Estimates for ideal, clean interfaces

Q: What does ML-estimated r2SCAN+rVV10 give for a Pm(0001)/Ta₂C(0001) stack?
A: The work of interfacial separation is 3.3 J/m^2.